glassy La0.46Y0.42Ta0.12O1.62 was studied in an ML model of a learned potential, where its mass density (ρ) equals 5.8 g/cm³.
glassy SiAlTaOxNy (Si:Al:Ta = 77:17:6, O:N = 95:5) was studied in an ML model of a learned potential, where its mass density (ρ) equals 2.6 g/cm³.
amorphous Sb76Al20Y4 oxynitride with 6% N was studied in an ML model of a learned potential, where its mass density (ρ) equals 4.6 g/cm³.
Within an ML model of a learned potential, glassy SiScOxNy (Si:Sc = 95:5, O:N = 93:7) is found to have a mass density (ρ) of 2.3 g/cm³.
glassy GeOxNy (O:N = 82:18) was studied in an ML model of a learned potential, where its mass density (ρ) equals 3.6 g/cm³.
Within an ML model of a learned potential, glassy SiYTiOxNy (Si:Y:Ti = 45:33:22, O:N = 66:34) is found to have a mass density (ρ) of 4.0 g/cm³.
Within an ML model of a learned potential, glassy Si0.71La0.2Ti0.09O1.9 is found to have a mass density (ρ) of 3.1 g/cm³.
glassy Sr0.35Al0.33Ge0.32O1.485 was studied in an ML model of a learned potential, where its mass density (ρ) equals 3.7 g/cm³.
Within an ML model of a learned potential, glassy Si0.58Ta0.42O2.21 is found to have a mass density (ρ) of 4.2 g/cm³.
amorphous Si55Y33Sc12 oxide was studied in an ML model of a learned potential, where its mass density (ρ) equals 3.5 g/cm³.
Within an ML model of a learned potential, amorphous Si36La34Al30 oxide is found to have a mass density (ρ) of 4.0 g/cm³.
Within an ML model of a learned potential, glassy Ge0.9Sr0.1O1.9 is found to have a mass density (ρ) of 3.4 g/cm³.
Within an ML model of a learned potential, glassy Ge0.08As0.25Sb0.12Se0.17S0.38 is found to have a mass density (ρ) of 3.7 g/cm³.
Within an ML model of a learned potential, glassy SiMgOxNy (Si:Mg = 87:13, O:N = 64:36) is found to have a mass density (ρ) of 2.6 g/cm³.
Within an ML model of a learned potential, glassy La0.61Si0.39O1.695 is found to have a mass density (ρ) of 5.0 g/cm³.
amorphous Ge35Al16S49 was studied in an ML model of a learned potential, where its mass density (ρ) equals 3.2 g/cm³.
glassy Ge0.2Te0.31Se0.49 was studied in an ML model of a learned potential, where its mass density (ρ) equals 4.6 g/cm³.
amorphous As77Al23 oxide was studied in an ML model of a learned potential, where its mass density (ρ) equals 3.3 g/cm³.
glassy Si–S (30 at.% Si and 70 at.% S) was studied in an ML model of a learned potential, where its mass density (ρ) equals 1.8 g/cm³.
Within an ML model of a learned potential, glassy Si0.26As0.08S0.66 is found to have a mass density (ρ) of 1.8 g/cm³.
Within an ML model of a learned potential, amorphous As57Ta43 oxynitride with 8% N is found to have a mass density (ρ) of 5.2 g/cm³.
amorphous As25Sb7S68 was studied in an ML model of a learned potential, where its mass density (ρ) equals 3.0 g/cm³.
Within an ML model of a learned potential, amorphous Ge45Si4Te37Se14 is found to have a mass density (ρ) of 5.0 g/cm³.
glassy Ge0.08As0.19Se0.63S0.1 was studied in an ML model of a learned potential, where its mass density (ρ) equals 3.9 g/cm³.